Estimates, from a fitted model

Each compound, then its ML-estimated bulk modulus [GPa]
Ge0.8Fe0.2Te, 43
cubic FeBe$_2$H$_6$ (space group Fm-3m), 90
orthorhombic Ga$_4$Y$_2$O$_9$ (space group Pbam), 170
Ti0.28V0.72, 140
Pt$_7$Ge$_2$, 240
Cu$_2$Li$_4$Sr$_9$P$_5$, 34
KMo$_6$Se$_8$, 42
TbBr$_2$, 21